Machine-learning estimates, not calculations

bulk 2H-MoS2, complex of substitutional C on the S sublattice and Te replacing a S atom | ML-predicted HSE06 (remark: shallow levels aren't counted) | energy of the 0/-1 transition above the valence band top 0.74 eV
4H-SiC, F-on-C substitution and substitutional Cl on the C site side by side | ML-predicted HSE06 (remark: shallow levels aren't counted) | energy of the 0/-1 transition below the conduction band bottom 0.23 eV
diamond cubic Si, interstitial Fe next to interstitial Si | surrogate HSE06 | energy released by the reaction Fe_i(+1) + Si_i(0) → Fe_i–Si_i(+1) 1.25 eV
monoclinic HfO2, Sc on Hf's site next to interstitial Ni | ML-HSE06 (remark: shallow levels aren't counted) | +1/0 thermodynamic level (from VBM) 2.53 eV
wurtzite AlN, complex of a Ge_Al substitution and an extra, interstitial Co atom | surrogate HSE06 (remark: shallow levels aren't counted) | +3/+2 level, VBM-referenced 0.95 eV
cubic In2O3, one La atom in place of a host In atom as a nearest neighbour of the F-on-O substitution | ML-predicted HSE06 | binding energy for all-neutral constituents 0.16 eV
wurtzite GaN, S at a site normally held by N immediately neighbouring the W-on-Ga substitution | ML-HSE06 | defect-pair binding energy for S_N(+1) + W_Ga(+2) → S_N–W_Ga(+3) -1.2 eV
α-Al2O3 in R-3c, one N atom in place of a host O atom with a single Cu atom replacing Al as its nearest neighbour | ML-HSE06 | energy lowering upon pairing, Cu_Al(0) + N_O(0) → Cu_Al–N_O(0) 1.31 eV